Estimates for ideal, clean interfaces

- monoclinic zirconium trisulfide (001) deposited on tetragonal manganese dioxide (110): ML-estimated r²SCAN+rVV10 work of interfacial separation 0.37 J m-2
- thallium(0001)/lead tungstate (001): ML-estimated r²SCAN+rVV10 (remark: this method failed a lab check: a work of adhesion's change between two substrates) work of separation (WoS) 0.51 J m-2
- orthorhombic lanthanum ferrite (100) deposited on rhombohedral RbLaO2(10-14): ML-estimated r²SCAN+rVV10 work of interfacial separation 0.79 J m-2
- I41md NbAs(103) on Pm-3m Ti3AlN(110): ML-estimated r²SCAN+rVV10 work of interfacial separation 3.68 J m-2
- orthorhombic CaTi2O4(010) deposited on orthorhombic niobium monoboride (010): ML-estimated r²SCAN+rVV10 work of interfacial separation 3.73 J m-2
- cubic titanium carbide (100) deposited on orthorhombic osmium diphosphide (101): ML-estimated r²SCAN+rVV10 (remark: this method failed a lab check: work of separation) work of interfacial separation 2.89 J m-2
- orthorhombic iridium monosilicide (011) deposited on orthorhombic germanium monosulfide (001): ML-estimated r²SCAN+rVV10 (remark: this method failed a lab check: work of separation) work of interfacial separation 1.34 J m-2
- cubic iridium(100) deposited on tetragonal TiAlN2(001) [rock salt (100)]: ML-estimated r²SCAN+rVV10 work of interfacial separation 4.11 J m-2
- Pnma MoGe2(001) on R-3c TeO3(11-20): ML-estimated r²SCAN+rVV10 (remark: this method failed a lab check: work of separation) work of interfacial separation 3.64 J m-2
- hexagonal tungsten carbide (10-10) deposited on NaCl-type terbium nitride (100): ML-estimated r²SCAN+rVV10 (remark: this method failed a lab check: work of separation) work of interfacial separation 2.03 J m-2
- Fm-3m Ni(111) on F-43m GaP(110): ML-estimated r²SCAN+rVV10 (remark: this method failed a lab check: work of separation) work of interfacial separation 2.55 J m-2
- Fm-3m Yb(100) on F-43m ZnS(100): ML-estimated r²SCAN+rVV10 (remark: this method failed a lab check: work of separation) work of interfacial separation 2.33 J m-2